formula, symmetry, system, theory, remark, result
P-3m1 Ta2C(01-11) on Cm ScAl3N4(010) [wurtzite (11-20)], -, -, ML-r2SCAN+rVV10, this method failed a lab check, ideal work of separation 2.28 J m-2
B₀.₃₇Pb₀.₃₆Ta₀.₂₇O₁.₅₉ glass, -, -, ML-r2SCAN+rVV10, a learned potential made the glass, energy of formation -2.40 eV atom⁻¹
NiAs₂/GaN(101̄0) stack, -, -, ML-r2SCAN with HSE06 band edges, this method failed a lab check, φBn 1.07 eV
Hf₀.₆₁Nb₀.₁₈La₀.₁₇Y₀.₀₄O₁.₉₈₅ glass, -, -, ML-r2SCAN+rVV10, a learned potential made the glass, density ρ 7.78 g/cm^3
Cu₂FeH₃, P31m, -, ML-r2SCAN meta-GGA, -, modulus of elasticity in shear 46.2 GPa
Ba₈GaRh₇F₄₀, P1̄, -, ML-r2SCAN meta-GGA, -, bulk modulus B 55 GPa
Os(0001) on top of rutile-type RuO₂(100), -, -, ML-r2SCAN+rVV10, this method failed a lab check, ideal work of separation 2.75 J m-2
CdSiAs2, I-42d, (110) surface, an ML model of the study of adsorption in HSE06 (starting from r2SCAN+rVV10's structures), -, oxygen adsorption energy calculated with the HSE06 hybrid functional 0.23 eV